triclinic Cr$_3$PtO$_6$ in P1, triclinic; ML-r2SCAN+U; bulk modulus B: 218 GPa
tetragonal AlV$_2$CrCo$_2$Ge$_4$ in P4mm, tetragonal; ML-DFT (r2SCAN); bulk modulus B: 145 GPa
trigonal Ti$_3$VB$_2$Sb$_2$ in P3m1, trigonal; ML-DFT (r2SCAN); bulk modulus B: 139 GPa
tetragonal ZrMn$_2$FeAu$_4$Zn$_2$ in P4/mmm, tetragonal; ML-DFT (r2SCAN); bulk modulus B: 126 GPa
CaMg5Se6 in C2/m; ML-r2SCAN+rVV10; bulk modulus B: 66 GPa
orthorhombic Li$_3$Ho$_3$H$_3$Pd$_4$Rh$_2$ in Cmcm, orthorhombic; ML-DFT (r2SCAN); bulk modulus B: 98 GPa
hexagonal DyGaAl in P6$_3$/mmc, hexagonal; ML-DFT (r2SCAN); bulk modulus B: 80 GPa
NiZnGe in F-43m; ML-DFT (r2SCAN); bulk modulus B: 124 GPa
CsYOs4Si4 in P6/mmm; ML-DFT (PBEsol); bulk modulus B: 71 GPa
Ag2TiO3 in P63; ML-r2SCAN+U; bulk modulus B: 104 GPa
As2ZnY2 in C2/m; ML-DFT (r2SCAN); bulk modulus B: 77 GPa
NaIn2Te2 in C2/m; ML-DFT (r2SCAN); bulk modulus B: 20.5 GPa